Estimates for ideal, clean interfaces

Task: estimate the surrogate r2SCAN+rVV10 result for a P6_3/mmc Sr(0001)/Fd-3m HfW2(100) stack.
Answer: work of separation 2.3 J/m²

Q: What does surrogate r2SCAN+rVV10 give for a Pa-3 CoS2(100)/P4/nmm BiOBr(001) stack (remark: this method failed a lab check: work of separation)?
A: The work of separation is 0.4 J/m².